Note: every value here is a machine-learned estimate of the named method's result; none was calculated or measured. Some random noise has been added.

For As occupying one Si site and one Cd atom in place of a host Ge atom on neighbouring sites in SiGe, ordered as zinc blende (the real alloy is random), we find the surrogate HSE06 pair binding energy (neutral charge states, negative if unbound) to be 1.6 eV.
With exchange and correlation described by surrogate r2SCAN, the interface segregation energy for the amorphous La2O3/Si(001) heterointerface hosting an extra Cl atom between lattice sites (remark: an idealized interface; a learned potential made the glass) is about -5.4 eV.
For Nb3Ge (A15) on Si(001) with the Sn-on-Si substitution at the interface (remark: an idealized interface), the segregation energy (negative when the best interface site is more stable than a site inside the semiconductor) expected from surrogate r2SCAN is about -0.52 eV.
Note on Si containing an extra Zn atom between lattice sites attached to the vacancy-dopant cluster As2V: sequential binding energy (energy with which the preformed neutral cluster holds one further neutral interstitial) with surrogate HSE06 is about 4.5 eV.
Checked the surrogate r2SCAN impurity-modified work of separation for an overlayer of Ga(010) on CoSi(001) (FeSi structure) with O impurities at 1.0e15 cm⁻² at the buried interface (remark: not checked against measurements) and got about 1.26 J/m2.
The table lists the surrogate HSE06 pairing energy (isolated neutral defects minus neutral pair, positive if bound) for Li occupying one Ca site immediately neighbouring a single Sc atom replacing Ca in CaF2 (Fm-3m) as about 6.7 eV.
Surrogate r2SCAN | N at an interstitial site located at the Si(111)/Mo3Si boundary (remark: an idealized interface) | bulk-to-interface transfer energy (dopant energy at the best interface site minus that in the semiconductor) | about 0.04 eV
